Estimated by a model fitted to DFT

## monoclinic HfO<sub>2</sub> (P2<sub>1</sub>/c), Ti incorporated on the Hf sublattice complexed with W incorporated on the Hf sublattice
ML-estimated HSE06 results
binding energy (positive if they attract) (Ti_Hf(0) + W_Hf(+2) → Ti_Hf–W_Hf(+2)): 0.22 eV

## 2H-WSe2 (P63/mmc), Hf on W's site next to Hf on W's site
surrogate HSE06 results
binding energy (positive if they attract) (between neutral defects): 0.3 eV

## zinc-blende InP, Re incorporated on the In sublattice complexed with Zn incorporated on the In sublattice
ML-estimated HSE06 results
binding energy (positive if they attract) (between neutral defects): 1.35 eV

## cubic GaAs, B incorporated on the Ga sublattice complexed with S incorporated on the As sublattice
ML-estimated HSE06 results
binding energy (positive if they attract) (B_Ga(0) + S_As(+1) → B_Ga–S_As(+1)): -0.27 eV

## wurtzite BeO (P63mc), Fe on Be's site next to Ge on Be's site
surrogate HSE06 results
binding energy (positive if they attract) (between neutral defects): 0.53 eV

## BN (F-43m), interstitial Cu next to interstitial Na
estimated HSE06 results
binding energy (positive if they attract) (Cu_i(0) + Na_i(+1) → Cu_i–Na_i(+1)): 0.75 eV

## wurtzite GaN, Sc incorporated on the Ga sublattice complexed with the N self-interstitial
surrogate HSE06 results
binding energy (positive if they attract) (between neutral defects): 0.52 eV

## beta-Ga<sub>2</sub>O<sub>3</sub>, Y incorporated on the Ga sublattice complexed with a Ga vacancy
surrogate HSE06 results
binding energy (positive if they attract) (Y_Ga(0) + v_Ga(+1) → Y_Ga–v_Ga(+1)): 0.08 eV

## diamond cubic Si (Fd-3m), F on Si's site next to Pd on Si's site
estimated HSE06 results
binding energy (positive if they attract) (between neutral defects): 2.11 eV

## bixbyite Y<sub>2</sub>O<sub>3</sub>, N incorporated on the O sublattice complexed with Nb incorporated on the Y sublattice
ML-HSE06 results
binding energy (positive if they attract) (N_O(-1) + Nb_Y(0) → N_O–Nb_Y(-1)): 0.47 eV

## InGaZnO4 (P2/m), Mg on Zn's site next to Re on In's site, an ordered alloy
ML-estimated HSE06 results
binding energy (positive if they attract) (Fermi level at mid-gap): -0.04 eV

## wurtzite ZnO (P63mc), Na on Zn's site next to Nb on Zn's site
ML-HSE06 results
binding energy (positive if they attract) (Fermi level at mid-gap): 1.47 eV

## tetragonal HfSiO<sub>4</sub> (I4<sub>1</sub>/amd), B incorporated on the Hf sublattice complexed with In incorporated on the Si sublattice
ML-estimated HSE06 results
binding energy (positive if they attract) (between neutral defects): 1.8 eV

## monoclinic ZrO<sub>2</sub> (P2<sub>1</sub>/c), Re incorporated on the Zr sublattice complexed with the H interstitial
ML-HSE06 results
binding energy (positive if they attract) (between neutral defects): 1.47 eV

## 2H-WS<sub>2</sub> (P6<sub>3</sub>/mmc), Sr incorporated on the W sublattice complexed with the Cl interstitial
ML-estimated HSE06 results
binding energy (positive if they attract) (Sr_W(-1) + Cl_i(+1) → Sr_W–Cl_i(0)): 1.38 eV

## zinc-blende ZnSe, Ga incorporated on the Zn sublattice complexed with the Na interstitial
ML-HSE06 results
binding energy (positive if they attract) (Fermi level at mid-gap): -0.33 eV